Surrogate-model predictions

[ML-predicted r2SCAN+rVV10] Pm-3m HoRh(110) on F-43m GaP(110) (remark: this method failed a lab check: work of separation): W_sep = 2.2 J/m^2
[ML-predicted r2SCAN+rVV10] Fm-3m La(111) on P-3m1 CaMg2Bi2(0001) (remark: this method failed a lab check: work of separation): W_sep = 1.46 J/m^2
[ML-predicted r2SCAN+rVV10] F-43m ZrCoBi(110) on P3m1 CuScS2(11-20): W_sep = 1.37 J/m^2
[ML-predicted r2SCAN+rVV10] calcium stannate (01-12) (R-3)/silver aluminate (10-10) (P63/mmc) stack: W_sep = 0.75 J/m^2
[ML-predicted r2SCAN+rVV10] YMg (100) (Pm-3m)/indium sulfide (001) (I41/amd) stack (remark: this method failed a lab check: work of separation): W_sep = 3.24 J/m^2
[ML-predicted r2SCAN+rVV10] InGaP2 (100) (P-4m2) [zincblende (110)]/magnesium oxide (100) (Fm-3m) stack: W_sep = 0.42 J/m^2
[ML-predicted r2SCAN+rVV10] tungsten diboride (0001) (P63/mmc)/CaGa4O7 (20-1) (C2/c) stack (remark: this method failed a lab check: work of separation): W_sep = 1.97 J/m^2
[ML-predicted r2SCAN+rVV10] Cmcm ScGe(010) on Fd-3m HfMo2(110): W_sep = 3.01 J/m^2
[ML-predicted r2SCAN+rVV10] I-42d MgGeP2(101) on Fm-3m SrF2(110): W_sep = 0.78 J/m^2
[ML-predicted r2SCAN+rVV10] ScNi2 (110) (Fd-3m)/nickel disilicide (110) (Fm-3m) stack: W_sep = 3.71 J/m^2
[ML-predicted r2SCAN+rVV10] scandium arsenide (100) (Fm-3m)/lead iodide (0001) (P63mc) stack (remark: this method failed a lab check: work of separation): W_sep = 0.26 J/m^2
[ML-predicted r2SCAN+rVV10] lead (111) (Fm-3m)/silver gallium telluride (101) (I-42d) stack (remark: this method failed a lab check: work of separation): W_sep = 0.67 J/m^2
[ML-predicted r2SCAN+rVV10] Pm-3m VIr3(110) on R-3m CaCN2(01-12) (remark: this method failed a lab check: work of separation): W_sep = 1.71 J/m^2
[ML-predicted r2SCAN+rVV10] I-42d CuGaS2(101) on C2/c MgGeO3(11-1): W_sep = 0.61 J/m^2
[ML-predicted r2SCAN+rVV10] Pnma Ni2Ge(001) on Pbcm CaNb2O4(010) (remark: this method failed a lab check: work of separation): W_sep = 1.51 J/m^2
[ML-predicted r2SCAN+rVV10] indium (110) (I4/mmm)/RbHoO2 (10-11) (R-3m) stack (remark: this method failed a lab check: work of separation): W_sep = 0.51 J/m^2